Surrogate-model predictions

Ge-site Br with an adjacent Ge vacancy, q = +2 in Ge (diamond-cubic) was studied in ML-predicted r2SCAN, where its migration barrier equals 1.64 eV.
Within ML-predicted HSE06, a complex of an yttrium atom occupying a gallium site and a K_i interstitial in wurtzite GaN is found to have a binding energy (positive if they attract) (between neutral defects) of 0.11 eV.